Values estimated by a neural network for known or invented materials

With ML-r²SCAN+rVV10 with HSE06 band edges, we obtain for Fm-3m TaC(100) on Pnna SnWO4(100) (remark: this method failed a lab check) an n-SBH of 0.08 eV. With ML-HSE06 hybrid DFT, we obtain for BaP8N14 in Cmcm a predicted band gap E_g of 5.33 eV. Calculations on Ni_Zr in Zr₂SeS₃ in #12 (growth conditions giving the lowest defect formation energy) with ML-r²SCAN+rVV10 with HSE06 band edges (remark: further charges may be stable) yield a defect formation energy E^f for a mid-gap Fermi level of 1.78 eV. Calculations on the (001) surface of Cs2SrSnO4 in I-42m with ML-r²SCAN+rVV10 yield an IP of 3.62 eV. Calculations on a dilute Mn solute in Ru in Fm-3m with ML-r2SCAN meta-GGA yield a solution energy referenced to the solute's elemental chemical potential of -0.10 eV. Calculations on the (10-11) surface of TbHTe in P-6m2 (from the bulk band edges) with ML-r2SCAN meta-GGA (remark: 4f levels left out) yield an IP of 4.53 eV. Calculations on amorphous Si72Hf28 oxynitride with 43% N with ML-r2SCAN meta-GGA (remark: a learned potential made the glass) yield a static dielectric constant ε_0 of 9.5. With ML-r²SCAN with HSE06 band edges, we obtain for Ge_S in Dy₂ZnS₄ in #62 (growth conditions giving the lowest defect formation energy) (remark: further charges may be stable) a defect formation energy E^f for a mid-gap Fermi level of 2.85 eV.